Surrogate-model predictions

crystal  space group  system  method  migration barrier [eV]
diamond-cubic carbon  -  diffusion of interstitial lutetium, charge state +3  ML-predicted r²SCAN  2.79
zinc-blende gallium antimonide  -  diffusion of interstitial bismuth, charge state +1  ML-predicted r²SCAN  1
fluorite-type calcium fluoride  -  diffusion of interstitial antimony, charge state +3  ML-predicted HSE  2.11
zinc-blende boron arsenide  -  diffusion of interstitial niobium, charge state +2  ML-HSE  2.99
4H-silicon carbide  -  diffusion of interstitial chromium, charge state +2  surrogate HSE  3.26
wurtzite gallium nitride  -  manganese–vacancy pair moving on the gallium sublattice, charge state +1  surrogate HSE  2.75
anatase titanium dioxide  -  beryllium–vacancy pair moving on the titanium sublattice, charge state -6  surrogate HSE  1.91
GeO2  P3121  Co migration by the interstitial mechanism, α-quartz, charge 0  ML-r²SCAN  0.42
diamond-cubic silicon  -  diffusion of interstitial nickel, charge state +2  ML-predicted HSE  0.6
rutile tin dioxide  -  diffusion of interstitial iron, charge state +1  ML-r²SCAN  0.23
garnet YAG  -  sulfur–vacancy pair moving on the oxygen sublattice, charge state 0  ML-r²SCAN  3.66
α-quartz silica  -  diffusion of interstitial aluminum, charge state 0  ML-estimated HSE  1.17
Sc2O3  Ia-3  Ag migration by the vacancy mechanism, bixbyite, on Sc's site, paired with a vacancy of Sc, charge -4  ML-predicted HSE  2.4
Si2N2O  Cmc21  Hf migration by the interstitial mechanism, orthorhombic, charge +4  surrogate HSE  1.55
bixbyite yttria  -  sulfur–vacancy pair moving on the oxygen sublattice, charge state +2  surrogate HSE  1.85
rock-salt tantalum carbide  -  magnesium–vacancy pair moving on the carbon sublattice  surrogate r²SCAN  4.14
bulk 2H-tungsten diselenide  -  diffusion of interstitial boron, charge state -1  ML-estimated r²SCAN  1.33
zircon-type hafnium silicate  -  diffusion of interstitial molybdenum, charge state 0  estimated r²SCAN  0.82
rock-salt magnesium oxide  -  diffusion of interstitial germanium, charge state +4  estimated r²SCAN  2.37
zinc-blende cadmium telluride  -  diffusion of interstitial selenium, charge state 0  estimated r²SCAN  0.64
WC-type tantalum nitride  -  platinum–vacancy pair moving on the nitrogen sublattice  ML-predicted r²SCAN  4.92
ZnSe  F-43m  W migration by the interstitial mechanism, zinc-blende, charge 0  ML-predicted r²SCAN  1.15
ZrO2  P42/nmc  Ge migration by the interstitial mechanism, tetragonal, charge +4  ML-predicted r²SCAN  2.44
corundum aluminum oxide  -  sulfur–vacancy pair moving on the oxygen sublattice, charge state -2  ML-predicted r²SCAN  5.25